Surrogate-model predictions

Compound & Functional & Remark & Ideal work of separation [J/m²] \\
\hline
interface between Cr(110) and MoN(10−11) (δ-MoN structure) & ML-predicted r²SCAN+rVV10 & this method has passed no lab check, and failed one on pairs that react & 4.02 \\
Cu3Au(111) on TiSi2(001) (C49 structure) & ML-predicted r²SCAN+rVV10 & this method has passed no lab check, and failed one on pairs that react & 2.82 \\
V(110) on SiO2(100) (rutile structure) & ML-predicted r²SCAN+rVV10 & this method failed a lab check: a work of adhesion's change between two substrates & 1.69 \\
ErAs(100) (Fm-3m) deposited on CrB(111) (Cmcm) & ML-predicted r²SCAN+rVV10 & - & 2.2 \\
P-421c Pd4Se(001) on Pm-3m SrTl(110) & ML-predicted r²SCAN+rVV10 & - & 2.7 \\
Ag$_{2}$BaGeS$_{4}$(110) (I-42m) deposited on LiNbO$_{2}$(0001) (P6$_{3}$/mmc) & ML-predicted r²SCAN+rVV10 & - & 0.8 \\
YSi$_{2}$(10-11) (P6/mmm) deposited on Nb$_{6}$C$_{5}$(110) (C2/m) & ML-predicted r²SCAN+rVV10 & - & 2.57 \\
interface between Sc(0001) and SiO$_{2}$(111) (α-cristobalite structure) & ML-predicted r²SCAN+rVV10 & this method failed a lab check: a work of adhesion's change between two substrates & 2.15 \\
Nb$_{3}$Sn(110) (Pm-3n) deposited on TiAl$_{3}$(001) (I4/mmm) & ML-predicted r²SCAN+rVV10 & - & 3.96 \\
HfMo$_{2}$(111) (Fd-3m) deposited on Li$_{2}$S(111) (Fm-3m) & ML-predicted r²SCAN+rVV10 & this method failed a lab check: work of separation & 1.28 \\
BP(110) (F-43m) deposited on CdTe(110) (F-43m) & ML-predicted r²SCAN+rVV10 & - & 0.79 \\
interface between Zn(0001) and YVO$_{4}$(100) (zircon structure) & ML-predicted r²SCAN+rVV10 & this method failed a lab check: a work of adhesion's change between two substrates & 0.47 \\
6H SiC(0001)B deposited on GaN(0001)A (P6$_{3}$mc) & ML-predicted r²SCAN+rVV10 & - & 6.28 \\
Tc(0001) (P6$_{3}$/mmc) deposited on TiSb$_{2}$(110) (I4/mcm) & ML-predicted r²SCAN+rVV10 & - & 3.01 \\
P-3m1 Ta2C(01-11) on C2/m AlNbO4(20-1) & ML-predicted r²SCAN+rVV10 & this method failed a lab check: work of separation & 1.11 \\
Nb(110) on NbC(110) (rock salt structure) & ML-predicted r²SCAN+rVV10 & this method has passed no lab check, and failed one on pairs that react & 5 \\
Fm-3m VN(100) on P6/mmm HfB2(11-20) & ML-predicted r²SCAN+rVV10 & - & 3.07 \\
Cmcm Nb2B3(010) on C2/c GdNbO4(110) & ML-predicted r²SCAN+rVV10 & this method failed a lab check: work of separation & 1.61 \\
TiAl$_{3}$(112) (I4/mmm) deposited on Zr$_{2}$Ni(101) (I4/mcm) & ML-predicted r²SCAN+rVV10 & - & 3.17 \\
Pt(110) (Fm-3m) deposited on Ca$_{4}$As$_{2}$O(101) (I4/mmm) & ML-predicted r²SCAN+rVV10 & this method failed a lab check: work of separation & 2.73 \\
Mo$_{3}$B$_{2}$(100) (P4/mbm) deposited on Ti(10-11) (P6$_{3}$/mmc) & ML-predicted r²SCAN+rVV10 & - & 5.6 \\
K$_{2}$PtS$_{2}$(011) (Immm) deposited on C(100) (Fd-3m) & ML-predicted r²SCAN+rVV10 & - & 0.76 \\
P4/mbm V3B2(110) on I41/amd MoB(001) & ML-predicted r²SCAN+rVV10 & - & 6 \\
TiW(111) (Fd-3m) [bcc (111)] deposited on Nd(0001) (P6$_{3}$/mmc) & ML-predicted r²SCAN+rVV10 & - & 3.3 \\